Surrogate-model predictions

palladium diarsenide (110) (Pa-3)/FeCo(110) (Pm-3m) was studied in surrogate r²SCAN+rVV10, where its work per unit area to separate the interface into two free surfaces equals 2.67 J m-2.
Within surrogate r²SCAN+rVV10, scandium tantalate (010) (P2/c)/Sr3SiO(010) (Pnma) is found to have a work per unit area to separate the interface into two free surfaces of 1.54 J m-2.
tantalum phosphide (103) (I41md)/sodium iodide (110) (Fm-3m) was studied in surrogate r²SCAN+rVV10 (remark: this method failed a lab check: work of separation), where its work per unit area to separate the interface into two free surfaces equals 0.36 J m-2.
Within surrogate r²SCAN+rVV10, C2/m Ga2O3(100) on P4/nmm PbBrF(001) is found to have a work per unit area to separate the interface into two free surfaces of 0.32 J m-2.
BaNbO3(111) (Pm-3m)/antimony(0001) (R-3m) was studied in surrogate r²SCAN+rVV10, where its work per unit area to separate the interface into two free surfaces equals 1.48 J m-2.
Within surrogate r²SCAN+rVV10, iron palladium (101) (P4/mmm)/alumina(0001) (R-3c) (remark: this method failed a lab check: work of separation) is found to have a work per unit area to separate the interface into two free surfaces of 1.52 J m-2.
aluminum niobate (20-1) (C2/m)/neodymium niobate (010) (C2/c) was studied in surrogate r²SCAN+rVV10, where its work per unit area to separate the interface into two free surfaces equals 0.94 J m-2.
tetrapalladium sulfide (001) (P-421c)/terbium arsenide (100) (Fm-3m) was studied in surrogate r²SCAN+rVV10, where its work per unit area to separate the interface into two free surfaces equals 2.45 J m-2.
Within surrogate r²SCAN+rVV10, P63/mmc Zr3Al3C5(0001) on Ibam SiSe2(100) (remark: this method failed a lab check: work of separation) is found to have a work per unit area to separate the interface into two free surfaces of 0.66 J m-2.
Within surrogate r²SCAN+rVV10, I4/mcm Mo5Ge3(100) on Fm-3m Rh(111) is found to have a work per unit area to separate the interface into two free surfaces of 3.45 J m-2.
Within surrogate r²SCAN+rVV10, CuZn(110) on a FeB-type titanium monoboride (210) substrate (remark: this method has passed no lab check, and failed one on pairs that react) is found to have a reversible work per unit area to separate the interface into two free surfaces of 3.37 J m-2.
dimolybdenum boride (211) (I4/mcm)/rubidium auride (100) (Pm-3m) was studied in surrogate r²SCAN+rVV10 (remark: this method failed a lab check: work of separation), where its work per unit area to separate the interface into two free surfaces equals 1.43 J m-2.
calcium sulfide (100) (Fm-3m)/ruthenium ditelluride (100) (Pa-3) was studied in surrogate r²SCAN+rVV10, where its work per unit area to separate the interface into two free surfaces equals 0.35 J m-2.
Within surrogate r²SCAN+rVV10, calcium(111) on a K-terminated cubic perovskite-type potassium magnesium fluoride (001) substrate (remark: this method failed a lab check: a work of adhesion's change between two substrates) is found to have a reversible work per unit area to separate the interface into two free surfaces of 0.25 J m-2.
Within surrogate r²SCAN+rVV10, Ba3SnO(110) (Pm-3m)/YNiSb(110) (F-43m) (remark: this method failed a lab check: work of separation) is found to have a work per unit area to separate the interface into two free surfaces of 1.03 J m-2.
C2/m TaAs2(10-1) on Fm-3m Co2FeAl(111) was studied in surrogate r²SCAN+rVV10, where its work per unit area to separate the interface into two free surfaces equals 3.17 J m-2.
Within surrogate r²SCAN+rVV10, PdHg(101) (P4/mmm)/Ba2ZrO4(001) (I4/mmm) (remark: this method failed a lab check: work of separation) is found to have a work per unit area to separate the interface into two free surfaces of 0.65 J m-2.
Within surrogate r²SCAN+rVV10, dititanium nitride (210) (P42/mnm)/triiron aluminide (100) (Fm-3m) is found to have a work per unit area to separate the interface into two free surfaces of 4.33 J m-2.
Within surrogate r²SCAN+rVV10, TaNi3(010) (Pmmn)/sodium bifluoride (11-20) (R-3m) (remark: this method failed a lab check: work of separation) is found to have a work per unit area to separate the interface into two free surfaces of 1.01 J m-2.
Within surrogate r²SCAN+rVV10, Pm-3m TbZn(100) on Pnma HfSi(210) is found to have a work per unit area to separate the interface into two free surfaces of 2.82 J m-2.
Within surrogate r²SCAN+rVV10, LuPd(110) (Pm-3m)/Pt2Ge(10-11) (P-62m) is found to have a work per unit area to separate the interface into two free surfaces of 3.63 J m-2.
lithium peroxide (11-20) (P63/mmc)/copper(I) iodide (110) (F-43m) was studied in surrogate r²SCAN+rVV10, where its work per unit area to separate the interface into two free surfaces equals 0.53 J m-2.
Y2BiO2(103) (I4/mmm)/thallium antimony telluride (0001) (R-3m) was studied in surrogate r²SCAN+rVV10 (remark: this method failed a lab check: work of separation), where its work per unit area to separate the interface into two free surfaces equals 0.38 J m-2.
Within surrogate r²SCAN+rVV10, NbGa3(001) (I4/mmm)/LuRh2(111) (Fd-3m) is found to have a work per unit area to separate the interface into two free surfaces of 3.87 J m-2.
platinum monogermanide (011) (Pnma)/Ti2Se(010) (Pnnm) was studied in surrogate r²SCAN+rVV10, where its work per unit area to separate the interface into two free surfaces equals 2.89 J m-2.
Within surrogate r²SCAN+rVV10, zirconium monosulfide (001) (P4/nmm)/zinc gallate (100) (Fd-3m) (remark: this method failed a lab check: work of separation) is found to have a work per unit area to separate the interface into two free surfaces of 1.93 J m-2.
Fm-3m Co2FeAl(100) on Pm-3m PdCu3(100) was studied in surrogate r²SCAN+rVV10, where its work per unit area to separate the interface into two free surfaces equals 3.28 J m-2.
AuSn(0001) (P63/mmc)/TaNi2(112) (I4/mmm) was studied in surrogate r²SCAN+rVV10, where its work per unit area to separate the interface into two free surfaces equals 3.2 J m-2.
calcium molybdate (001) (I41/a)/potassium tetrafluoroaluminate (001) (P4/mbm) was studied in surrogate r²SCAN+rVV10, where its work per unit area to separate the interface into two free surfaces equals 0.25 J m-2.
Hf2Ge(101) (I4/mcm)/indium(101) (I4/mmm) was studied in surrogate r²SCAN+rVV10, where its work per unit area to separate the interface into two free surfaces equals 2.08 J m-2.
beryllium(10-10) (P63/mmc)/ditellurium pentoxide (001) (P21) was studied in surrogate r²SCAN+rVV10 (remark: this method failed a lab check: work of separation), where its work per unit area to separate the interface into two free surfaces equals 2.08 J m-2.
Within surrogate r²SCAN+rVV10, Ibam V6Si5(010) on I4/mmm VNi3(001) is found to have a work per unit area to separate the interface into two free surfaces of 5.06 J m-2.